1. Sn(CN$_{2}$)$_{2}$ (space group Pbcn, #60), evaluated at temperature T = 300 K: ML-DFT-r2SCAN lattice thermal conductivity κ$_{l}$ in the absence of isotopic disorder 2.93 W m⁻¹ K⁻¹
2. barium tin antimonide (Ba$_{4}$SnSb$_{4}$) (space group P4$_{2}$/nmc, #137), evaluated at temperature T = 300 K: ML-r2SCAN+rVV10 lattice thermal conductivity κ$_{l}$ in the absence of isotopic disorder 1.22 W m⁻¹ K⁻¹
3. K5Cd10In5Te8S12 (space group Cm), at 300 K: ML-r2SCAN+rVV10 lattice thermal conductivity κ$_{l}$ in the absence of isotopic disorder 0.58 W m⁻¹ K⁻¹
4. In2Co2AgAsS5 (space group R-3), at 300 K: ML-DFT-r2SCAN lattice thermal conductivity κ$_{l}$ in the absence of isotopic disorder 2.21 W m⁻¹ K⁻¹
5. CsNaMg2Si4O10F2 (space group P-1), at 300 K: ML-DFT-r2SCAN lattice thermal conductivity κ$_{l}$ in the absence of isotopic disorder 2.45 W m⁻¹ K⁻¹
6. lanthanum tungsten oxide (La$_{2}$WO$_{6}$) (space group P2$_{1}$2$_{1}$2$_{1}$, #19), evaluated at temperature T = 300 K: ML-DFT-r2SCAN lattice thermal conductivity κ$_{l}$ in the absence of isotopic disorder 1.88 W m⁻¹ K⁻¹
7. Sr2CaGa2B4S12 (space group P-1): ML-DFT-r2SCAN isotopically pure average lattice thermal conductivity at 300 K (r2SCAN, BTE) 1.08 W m⁻¹ K⁻¹
8. VInTe$_{3}$RhO$_{12}$ (space group Pm, #6), evaluated at temperature T = 300 K: ML-r2SCAN+U lattice thermal conductivity κ$_{l}$ in the absence of isotopic disorder 2.48 W m⁻¹ K⁻¹
9. hafnium cesium sulfide (HfCsS$_{6}$) (space group Pm, #6), temperature: 300: ML-r2SCAN+rVV10 isotopically pure average lattice thermal conductivity at 300 K (r2SCAN, BTE) 1.16 W m⁻¹ K⁻¹
10. CsIrS2 (space group P21/m), at 300 K: ML-DFT-r2SCAN lattice thermal conductivity κ$_{l}$ in the absence of isotopic disorder 6.0 W m⁻¹ K⁻¹
11. MoOCl3 (space group P42/mnm), at 300 K: ML-r2SCAN+rVV10 lattice thermal conductivity κ$_{l}$ in the absence of isotopic disorder 2.47 W m⁻¹ K⁻¹
12. YAl$_{6}$InB$_{8}$O$_{24}$ (space group R32, #155), evaluated at temperature T = 300 K: ML-DFT-r2SCAN lattice thermal conductivity κ$_{l}$ in the absence of isotopic disorder 8.7 W m⁻¹ K⁻¹